Estimated by a model fitted to DFT

At the ML-HSE06 level, Hf on Zr's site next to interstitial Mn in monoclinic ZrO2 (remark: shallow levels aren't counted) shows a (+1/0) level measured from the valence band maximum of 3.47 eV.
At the ML-HSE06 level, the F_C-Cr_i complex in 4H-SiC (remark: shallow levels aren't counted) shows a +1/0 charge-state transition energy above the VBM of 2.21 eV.
According to surrogate HSE06, substitutional C on the W sublattice paired with a Zn atom occupying a W site in tungstenite (WS2) in P63/mmc (remark: shallow levels aren't counted) has a transition level above valence band (-1/-2) of 0.61 eV.
At the ML-estimated HSE06 level, phosphorus replacing a hafnium atom paired with a manganese atom at an interstitial site in HfZrO4 in Pc (an ordered alloy) (remark: shallow levels aren't counted) shows a ε(+5/+4) above the valence band maximum of 1.34 eV.
At the ML-estimated HSE level, a complex of vanadium at an interstitial site and a substitutional Al dopant in C in Fd-3m, no. 227 (remark: shallow levels aren't counted) shows a transition level above valence band (+1/0) of 3.01 eV.
At the ML-estimated HSE06 level, the O-on-Zn substitution as a nearest neighbour of the Ga_Zn substitutional defect in wurtzite ZnO in P63mc (remark: shallow levels aren't counted) shows a 0/-1 level relative to the VBM of 1.99 eV.
At the estimated HSE06 level, interstitial Cl next to interstitial Mn in diamond cubic Si in Fd-3m (remark: shallow levels aren't counted) shows a thermodynamic +1/0 level above the valence band of 0.75 eV.
At the estimated HSE06 level, a complex of Sb on the Sn sublattice and an interstitial Co atom at nearest-neighbour separation in tetragonal rutile SnO2 (remark: shallow levels aren't counted) shows a ε(+4/+3) referenced to the valence band edge of 0.2 eV.
According to estimated HSE06, an interstitial K atom immediately neighbouring one Na atom in place of a host Al atom in zinc-blende AlAs in F-43m (remark: shallow levels aren't counted) has a position of the 0/-1 level above the VBM of 0.4 eV.
According to ML-estimated HSE06, substitutional Ti on the B sublattice next to a Zn_B substitution in bulk hexagonal BN (remark: shallow levels aren't counted) has a thermodynamic 0/-1 level above the valence band of 3.91 eV.
At the ML-HSE06 level, the La_Si-Zn_Si complex in β-Si3N4 (remark: shallow levels aren't counted) shows a position of the -2/-3 level above the VBM of 2.82 eV.
At the ML-HSE06 level, a single O vacancy paired with the C_Cu substitutional defect at nearest-neighbour distance in cuprite Cu2O (remark: shallow levels aren't counted) shows a 0/-1 ionization level above the VBM of 1.7 eV.